Estimates, from a fitted model

For each compound: ML-estimated lattice constant a [Å]; ML-estimated melting point [kelvin]
I4/mmm Nb(CuGe)<sub>2</sub> 4.102 1400
P6/mmm LuMn6Ga5.52Ge0.48 7.24 1300
PrNbO<sub>4</sub> (praseodymium orthoniobate) (Fm-3m) 5.710 2000
R-3m Al<sub>3.89</sub>C<sub>2.9</sub>N<sub>0.1</sub> 3.290 2100
P-62m TbAgSn 5.706 1600
I4/mmm La0.91Ba1.09NiO4 3.928 1700
I4<sub>1</sub>/acd MnF<sub>4</sub>Li<sub>2</sub> 7.49 1000
I4<sub>1</sub>md LaIrAs 4.254 2000
I4<sub>1</sub>32 Nd<sub>3</sub>AlI<sub>3</sub> 11.87 1300
P6/mmm B<sub>2</sub>H 4.828 900
R-3 MnTe<sub>0.3</sub>PSe<sub>2.7</sub> 6.83 1100
R-3 YPSe<sub>2</sub>S 8.72 1200
F-43m NaCr<sub>4</sub>FeO<sub>8</sub> 8.46 1900
Ia-3d V<sub>2</sub>Cr<sub>3</sub>Si<sub>3</sub>O<sub>12</sub> 11.22 1800
F-43m TiBiPt 6.64 1400
P4/nmm EuNa<sub>0.95</sub>S<sub>0.4</sub>Te<sub>0.6</sub>F 4.458 1400
Fm-3m ZrFe2Ge 6.248 1900
Im-3 Ce<sub>0.91</sub>B<sub>0.05</sub>Fe<sub>3.95</sub>Sb<sub>11.97</sub> 9.35 1200
P4/mbm CsPrF4 6.63 1200
P4<sub>2</sub>/nmc Na<sub>6</sub>MoN<sub>4</sub> 7.37 1100
P-62m InFeO 5.031 1200
I4/m Pd<sub>4</sub>Mo 5.759 1600
P-3m1 SrIn2Si2 4.364 1000
P4<sub>2</sub>/nmc Si<sub>4</sub>Rh<sub>4</sub>La 5.987 2000
P6<sub>3</sub>/mmc Ti<sub>2</sub>P<sub>0.5</sub>As<sub>0.5</sub>C 3.219 2400
Pm-3m Ag<sub>0.5824</sub>H<sub>0.2496</sub>N<sub>0.856</sub>Au<sub>0.312</sub> 6.39 640
R-3c Fe<sub>0.97</sub>Cr<sub>1.03</sub>O<sub>3</sub> 4.997 1900
Fm-3m Co<sub>20</sub>Ni<sub>3</sub>B<sub>6</sub> 9.77 1500
R-3m RbYO<sub>2</sub> 3.427 2100
Fd-3m Ti0.96V0.21Nb0.183Cr1.647 7.66 1800
F-43m NaMgP 5.448 1400
P-3m1 Lu<sub>2</sub>S<sub>2</sub>Te 4.238 2000